Surrogate-model predictions for real and hypothetical materials (not calculations)

Q: What does ML-r²SCAN give for SrGe4O9 in P321?
A: The ε∞ (r2SCAN) is 3.22.

Task: estimate the ML-r2SCAN+rVV10 result for Pt(ReF6)2(001) in #2.
Answer: valence band maximum below the vacuum level 8.25 eV

Task: estimate the ML-GGA-PBEsol result for Hf6Ir3C4 in #194.
Answer: bulk modulus K 231 GPa

Q: What does ML-r²SCAN give for NaSc2InSi2O9 in Pmm2?
A: The average electron effective mass is 0.56 mₑ.

Q: What does ML-r2SCAN on a learned potential's paths give for S migration by the vacancy mechanism in CdS in P63mc (charge: -2, path: the easiest)?
A: The barrier height for migration is 1.16 eV.

Task: estimate the ML-r2SCAN+U result for B2FeTiSe6 in #14.
Answer: average electron effective mass 2.9 mₑ

Q: What does ML-HSE give for K3NaZn2H8 in #191?
A: The estimated bandgap is 4.85 eV.

Task: estimate the ML-r²SCAN result for amorphous Si53Al47 oxide (remark: a learned potential made the glass).
Answer: formation energy E_f -2.98 eV atom⁻¹

Q: What does ML-r²SCAN give for Sc3Os2Sn2 in #139?
A: The bulk modulus K is 105 GPa.

Task: estimate the ML-r²SCAN result for Na2BaMg(PO4)2 in #15 (remark: without LO-TO splitting).
Answer: highest Γ-point phonon frequency 1124 cm-1

Q: What does ML-HSE give for RbK3Cd2Pb2 in #6?
A: The estimated bandgap is 0.26 eV.

Task: estimate the ML-HSE result for CsRbO in #12.
Answer: estimated bandgap 2.43 eV